These calculated values have been blurred a little, so none is exact

Q: What does approximate HSE06 give for a single H interstitial in the first coordination shell of Ge occupying one Ga site in wurtzite GaN?
A: The transition level above valence band (+2/0) is 2.57 eV.

Task: estimate the approximate HSE06 result for the N_O-H_i pair in alpha-quartz GeO2.
Answer: transition level above valence band (+2/+1) -0.01 eV